Rough figures, taken from calculations and perturbed at random

Q: What does approximate DFT-HSE06 give for the Al-Ti pair (Al_Hf–Ti_Hf) in HfO2 (hafnium dioxide) in Pca21?
A: The transition level above valence band (-1/-2) is 4.23 eV.